Neural-network predictions for real and hypothetical materials.

We ran ML-r2SCAN on a neutral Pt vacancy in Ca₂Pt₂Mn (#15) (Pt-rich limit) and found that its ΔE_f is 2.61 eV.
We ran ML-HSE06 with spin–orbit coupling on the In₀.₃₁₂₅Al₀.₆₈₇₅As₀.₄₃₇₅Sb₀.₅₆₂₅/InAlAs (43.75% In) heterojunction (substrate: InP(110)) (remark: this method failed a lab check) and found that its conduction-band offset (In₀.₄₃₇₅Al₀.₅₆₂₅As minus In₀.₃₁₂₅Al₀.₆₈₇₅As₀.₄₃₇₅Sb₀.₅₆₂₅) is -0.29 eV.
We ran ML-r2SCAN on a (001)-oriented surface of Zr₂PtIr₅ (#99) and found that its surface formation energy is 2.60 J m⁻².
When a (010)-oriented surface of InAlTe₃ (#9) is calculated with ML-r2SCAN, the ionization potential is 5.27 eV.